Crystal & Theory & Remark & Interfacial work of separation [J m⁻²] \\
\hline
orthorhombic KAs (001) on top of tetragonal TaO$_{2}$ (100) & ML-r²SCAN+rVV10 & this method failed a lab check & 0.5 \\
tetragonal FeGa$_{3}$ (101) on top of tetragonal MnAl (001) & ML-r²SCAN+rVV10 & this method failed a lab check & 3.3 \\
orthorhombic Ag$_{2}$BaSnS$_{4}$ (001) on top of orthorhombic CaSc$_{2}$O$_{4}$ (001) & ML-r²SCAN+rVV10 & this method failed a lab check & 0.8 \\
cubic Sc$_{3}$InN (110) on top of tetragonal BaO$_{2}$ (001) & ML-r²SCAN+rVV10 & this method failed a lab check & 5.3 \\
tetragonal CuInSe$_{2}$ (101) on top of cuprite Cu$_{2}$O (110), fit 2 & ML-r²SCAN+rVV10 & this method failed a lab check & 1.0 \\
monoclinic As$_{2}$Te$_{3}$ (001) on top of fcc Cu (111) & ML-r²SCAN+rVV10 & this method failed a lab check & 1.4 \\
orthorhombic SrCaGe (101) on top of monoclinic BiVO$_{4}$ (110) & ML-r²SCAN+rVV10 & this method failed a lab check & 2.1 \\
Fm-3m LiF(100) on Pca21 HfO2(110) & ML-r²SCAN+rVV10 & this method failed a lab check & 1.0 \\